Q: What does ML-r2SCAN meta-GGA give for trigonal Zr3Mn2Bi2Sb2Pt5 in P-3m1, No. 164?
A: The average sound velocity is 2.05 km s⁻¹.